Estimated by a model fitted to DFT

With surrogate r2SCAN+rVV10, we obtain for the cubic Cr(100)/tetragonal Ba$_3$TiS$_5$(001) interface (remark: this method failed a lab check: work of separation) an ideal work of separation of 0.89 J m⁻².
With surrogate r2SCAN+rVV10, we obtain for I4mm Pb2ZrTiO6(100) [perovskite (110)] on Fm-3m K2Te(110) an ideal work of separation of 0.92 J m⁻².
Calculations on the trigonal Ta$_2$N(10-10)/cubic TaIr$_3$(110) interface with surrogate r2SCAN+rVV10 yield an ideal work of separation of 4.99 J m⁻².
Calculations on the cubic ScPd$_3$(111)/hexagonal WS$_2$(0001) interface with surrogate r2SCAN+rVV10 (remark: this method failed a lab check: work of separation) yield an ideal work of separation of 1.16 J m⁻².
With surrogate r2SCAN+rVV10, we obtain for the tetragonal SrHBr(001)/cubic TaRuSb(110) interface an ideal work of separation of 0.49 J m⁻².
With surrogate r2SCAN+rVV10, we obtain for the rhombohedral CaCO$_3$(10-14)/rhombohedral GaF$_3$(0001) interface an ideal work of separation of 0.62 J m⁻².
Calculations on the cubic VIr$_3$(100)/cubic VTc(111) interface with surrogate r2SCAN+rVV10 yield an ideal work of separation of 5.4 J m⁻².
Calculations on the cubic Cu(100)/cubic TmTl(111) interface with surrogate r2SCAN+rVV10 yield an ideal work of separation of 2.4 J m⁻².
Calculations on the orthorhombic ZrSi$_2$(021)/tetragonal AlInP$_2$(100) [zincblende (110)] interface with surrogate r2SCAN+rVV10 (remark: this method failed a lab check: work of separation) yield an ideal work of separation of 1.38 J m⁻².
Calculations on the tetragonal Ta$_4$N$_5$(001)/cubic Co(100) interface with surrogate r2SCAN+rVV10 yield an ideal work of separation of 2.66 J m⁻².
Calculations on the cubic Ag(111)/cubic NdPt$_2$(110) interface with surrogate r2SCAN+rVV10 yield an ideal work of separation of 2.33 J m⁻².
Calculations on the cubic VFeSb(110)/tetragonal BaTe$_2$(112) interface with surrogate r2SCAN+rVV10 yield an ideal work of separation of 1.9 J m⁻².
Calculations on the SrF$_2$(110) (fluorite structure)–Rh(001) interface with surrogate r2SCAN+rVV10 (remark: this method failed a lab check: a work of adhesion's change between two substrates) yield an ideal work of separation of 0.61 J m⁻².
Calculations on P6/mmm AlB2(0001) on F-43m InAs(111)A with surrogate r2SCAN+rVV10 (remark: this method failed a lab check: work of separation) yield an ideal work of separation of 0.99 J m⁻².
With surrogate r2SCAN+rVV10, we obtain for the W(100) [Im-3m]/cubic LaZn(110) interface an ideal work of separation of 3.77 J m⁻².
Calculations on the orthorhombic TaB(111)/rhombohedral Ti$_2$O$_3$(11-20) interface with surrogate r2SCAN+rVV10 yield an ideal work of separation of 2.62 J m⁻².
Calculations on the orthorhombic V$_2$C(010)/cubic MgAu(110) interface with surrogate r2SCAN+rVV10 yield an ideal work of separation of 2.68 J m⁻².
With surrogate r2SCAN+rVV10, we obtain for P6/mmm YbSi2(10-11) on P63mc CdBr2(0001) (remark: this method failed a lab check: work of separation) an ideal work of separation of 0.34 J m⁻².
With surrogate r2SCAN+rVV10, we obtain for the hexagonal CoSn(10-10)/tetragonal GeO$_2$(100) interface (remark: this method failed a lab check: work of separation) an ideal work of separation of 1.1 J m⁻².
With surrogate r2SCAN+rVV10, we obtain for the hexagonal ScB$_2$(11-20)/orthorhombic NiSi(111) interface an ideal work of separation of 3.9 J m⁻².
Calculations on Rh(001) on Al2O3(11−20) (corundum structure) with surrogate r2SCAN+rVV10 (remark: this method failed a lab check: a work of adhesion's change between two substrates) yield an ideal work of separation of 1.62 J m⁻².
With surrogate r2SCAN+rVV10, we obtain for the cubic Pd(100)/tetragonal SmSF(001) interface (remark: this method failed a lab check: work of separation) an ideal work of separation of 2.05 J m⁻².
With surrogate r2SCAN+rVV10, we obtain for the cubic Mo(100)/tetragonal BaS$_3$(001) interface (remark: this method failed a lab check: work of separation) an ideal work of separation of 3.44 J m⁻².
Calculations on I4/mmm TiGa3(101) on P63mc AlN(11-20) with surrogate r2SCAN+rVV10 (remark: this method failed a lab check: work of separation) yield an ideal work of separation of 1.75 J m⁻².
With surrogate r2SCAN+rVV10, we obtain for the trigonal BaMg$_2$As$_2$(0001)/rhombohedral KLuS$_2$(10-14) interface an ideal work of separation of 0.8 J m⁻².
Calculations on the tetragonal NbGa$_3$(001)/tetragonal CuBSe$_2$(110) interface with surrogate r2SCAN+rVV10 (remark: this method failed a lab check: work of separation) yield an ideal work of separation of 0.94 J m⁻².
With surrogate r2SCAN+rVV10, we obtain for the orthorhombic ZrSi$_2$(001)/cubic TiRe(111) interface an ideal work of separation of 4.3 J m⁻².